triclinic FeHg7As8P8 (P1)
functional: ML-r2SCAN+rVV10
predicted bandgap: 0.00 eV

orthorhombic TbPtSn (Pnma)
functional: ML-r2SCAN
G: 45.9 GPa

Nb5B6(010) [Cmmm] deposited on TiO2(100) [P4_2/mnm]
functional: ML-r2SCAN+rVV10 with HSE06 band edges
remark: this method failed a lab check
E_c − E_F at the interface: 0.50 eV

HgNi7In16Br32 (C2/m), (10-1) surface
functional: ML-r2SCAN
IP: 5.52 eV

tetragonal CaSiN2 (P42_12)
functional: ML-r2SCAN
electron band mass: 1.18 m_0

LaMg14Sc7Cu3Ge8 (I4mm)
functional: ML-r2SCAN+rVV10
formation energy from the elements: -0.47 eV per atom

(0 1 0) triclinic Gd3YHf3O11 surface (P1), from the bulk band edges
functional: ML-HSE06
IP: 2.91 eV

AlAs0.5625Sb0.4375/Al0.1875Ga0.8125As0.875P0.125 on InP(001)
functional: ML-HSE06+SOC
remark: this method failed a lab check
conduction band offset ΔE_c (positive if lower in AlAs0.5625Sb0.4375): -0.40 eV

BaTixGe1−xO3 (x = 0.5)–LaScO3 heterointerface on a (001) BaSn0.5Ti0.5O3 substrate
functional: an ML model of a dielectric-dependent hybrid+SOC
remark: this method failed a lab check
conduction band offset ΔE_c (positive if lower in BaTi0.5Ge0.5O3): 1.97 eV

orthorhombic Ra2FeF6 (Cmce)
functional: ML-HSE06
predicted bandgap: 4.09 eV

amorphous H79Ca21 oxynitride with 29% N
functional: ML-r2SCAN+rVV10
remark: a learned potential made the glass
Young modulus: 57 GPa

RbAl3(SO3)2F6 (P63mc), at 300 K
functional: ML-r2SCAN
k_L (no isotope scattering): 2.25 W m⁻¹ K⁻¹

triclinic Hf2Zr6TiGa3Ni (P-1)
functional: ML-r2SCAN
Drude plasma frequency: 2.06 eV

TaSi2(10-10) [P6_422]/Nb3Si(110) [P4_2/n] stack
functional: ML-r2SCAN+rVV10
remark: this method failed a lab check
work of separation: 4.84 J m⁻²

amorphous Al2O3/largely disordered TcZr interface
functional: ML-r2SCAN
remark: a learned potential made the glass; this method failed a lab check
effective work function (EWF): 3.68 eV

monoclinic Cu2Ta4O11 (P2_1)
functional: ML-r2SCAN+U
electron band mass: 1.65 m_0

(20-21) trigonal Ho2ScHfRe6Ir2 surface (P3m1)
functional: ML-r2SCAN
surface energy: 2.63 J m⁻²

Pm-3m LaSn3(100) on Cmcm InVO4(010)
functional: ML-r2SCAN+rVV10 with HSE06 band edges
remark: this method failed a lab check
E_c − E_F at the interface: 1.04 eV

tetragonal RbKBaF4 (I4mm)
functional: ML-r2SCAN
effective mass of a hole (m*_h): 4.4 m_0

(1 0 0) cubic Ir2TaGa surface (Fm-3m)
functional: ML-r2SCAN
work function φ: 4.55 eV

hexagonal InMoSe2 (P-6m2)
functional: ML-r2SCAN
formation energy from the elements: -0.52 eV per atom

Pt2Si(112) [I4/mmm] deposited on HgCdTe2(100) [P-4m2] [zincblende (110)]
functional: ML-r2SCAN+rVV10 with HSE06 band edges
remark: this method failed a lab check
E_c − E_F at the interface: -0.25 eV

orthorhombic La2YSe4 (Cmcm)
functional: ML-r2SCAN+rVV10
Drude plasma frequency: 2.10 eV

hexagonal BaBeSi (P6_3/mmc)
functional: ML-r2SCAN+rVV10
B_0: 51.7 GPa

orthorhombic HfZr3SiGe3W4 (Pmmn)
functional: ML-r2SCAN
G: 104 GPa

Sr6SeS5 (C2/m), La on Sr's site, in the growth that favours it most
functional: ML-r2SCAN+rVV10 with HSE06 band edges
remark: further charges may be stable
E_form (E_F at midgap): -0.98 eV

Ba2Nb7Co6Ag18Pt4 (I-4m2)
functional: ML-r2SCAN
Drude plasma frequency: 2.15 eV

monolayer GaSe on W(100)
functional: ML-r2SCAN+rVV10 with HSE06 band edges
remark: this method failed a lab check
E_c − E_F at the interface: 1.70 eV

LaOF(100) [P4/nmm]/ScAlO3(100) [Pnma] stack
functional: ML-r2SCAN+rVV10
remark: this method failed a lab check
work of separation: 1.36 J m⁻²

(2 1 1) tetragonal TlBiHfTiO6 surface (P4/mbm), from the bulk band edges
functional: ML-HSE06
IP: 6.11 eV

film of amorphous Ga2O3 on InAs
functional: ML-r2SCAN with hybrid band edges
remark: a learned potential made the glass; this method failed a lab check
CBO (Ga2O3 minus InAs): 1.23 eV

In0.875Ga0.125As/Zn0.3125Mg0.6875Se on In0.0625Ga0.9375As(001)
functional: ML-HSE06+SOC
remark: this method failed a lab check
valence band offset ΔE_v (positive if lower in Zn0.3125Mg0.6875Se): 1.69 eV